About these data: all values are estimated by a machine-learned model of the named method and are neither calculated nor measured. Some random noise has been added.

Based on ML-predicted HSE, the complex binding energy for neutral defects (positive means attraction) for substitutional zinc on the germanium site neighboring substitutional sodium on the germanium site in zinc-blende Si0.5Ge0.5 (ordered alloy structure) is estimated at 1.2 eV.
At the ML-predicted HSE level, the pair binding energy (positive = bound) for neutral pair from neutral constituents for the (Fe_i–Fe_Si) defect complex in zinc-blende Si0.5Ge0.5 (an ordered alloy) is about 2.3 eV.
The ML-predicted HSE association energy (energy cost of separating the pair) for neutral pair from neutral constituents for the complex formed by calcium substituting for silicon and tin substituting for silicon in zincblende SiGe (ordered alloy structure) is about 0.2 eV.
Question: For As on Ge's site next to Fe on Ge's site in zinc-blende SiGe (F-43m, an ordered alloy), what is the E_b (neutral pair from neutral constituents, positive means attraction) in ML-predicted HSE? Answer: about 1.33 eV.
The full dissociation energy (cost of separating the cluster into a vacancy and individual dopants, all neutral) that ML-predicted HSE assigns to a single Sb2Zn2V defect in diamond cubic Si (Fd-3m) is about 6.67 eV.
Entry for a Ca–B defect pair (Ca_Si–Bᵢ) in Si: ML-predicted HSE binding energy Eb for neutral defects (positive means attraction) = 3.70 eV.
The binding energy of the complex for neutral pair from neutral constituents (energy released on pairing) obtained with ML-predicted HSE for the Pd–Bi complex (Pd_Ge–Bi_Si) in zinc-blende SiGe (ordered mixed crystal) is about 1.3 eV.
For a nearest-neighbor Nbᵢ–Fᵢ pair in silicon-I, we find the ML-predicted HSE binding energy (neutral defects, positive if bound) to be 0.86 eV.
For a system consisting of O on Si's site next to interstitial Na in zinc-blende SiGe (F-43m, an ordered alloy), the ML-predicted HSE binding energy (positive if they attract) (between neutral defects) is 1.4 eV.
Question: For the defect in diamond cubic Si (Fd-3m) made by adding an extra Ta atom between lattice sites to a dopant-vacancy complex of composition In2V (remark: all defects neutral), what is the interstitial-to-cluster binding energy in ML-predicted HSE? Answer: 1.8 eV.
Result for the oxygen–manganese complex (OSi–MnGe) in zinc-blende Si₀.₅Ge₀.₅ (F-43m, alloy with ordered site occupancy), ML-predicted HSE level, Eb (positive = bound) for neutral pair from neutral constituents: 2.27 eV.
The ML-predicted HSE prediction for the pair binding energy (isolated defects minus complex) for neutral pair from neutral constituents of a complex of vanadium on the Ge site and a Pd interstitial in zinc blende SiGe (an ordered alloy) is 0.99 eV.
In the case of the vacancy-centred Mg3SnV cluster in silicon (Si) (remark: all defects neutral), the total vacancy-dopant binding energy from ML-predicted HSE is 6.0 eV.
At the ML-predicted HSE level, the trap binding energy (last interstitial only, all species neutral, positive if trapped) for diamond-cubic Ge containing a single Li interstitial attached to the Si2V cluster is 1.6 eV.
ML-predicted HSE predicts the pair binding energy (neutral pair from neutral constituents, positive if bound) for a Zn_i-N_i pair in diamond-cubic Ge (Fd-3m, No. 227) to be 2.3 eV.
For a Pt–O defect pair (Pt_i–O_Si) in diamond cubic Si, the pairing energy (neutral defects, isolated defects minus complex) at the ML-predicted HSE level of theory is 2.5 eV.
